Machine-learning estimates, not calculations

We ran estimated r2SCAN+rVV10 on Cmcm LaRh(001) on Pnma Sb2Se3(100) (remark: this method failed a lab check: work of separation) and found that its work of separation per unit area is 1.87 J m⁻².

When hexagonal CdSe(0001)A on MgI2(0001) is calculated with estimated r2SCAN+rVV10, the work of separation per unit area is 0.17 J m⁻².

We ran estimated r2SCAN+rVV10 on Cu3Au(100) on BaZrN2(001) (remark: this method failed a lab check: work of separation) and found that its work of separation per unit area is 1.06 J m⁻².

When Fd-3m Ge(100) on Fm-3m K2SiF6(111) is calculated with estimated r2SCAN+rVV10, the work of separation per unit area is 0.2 J m⁻².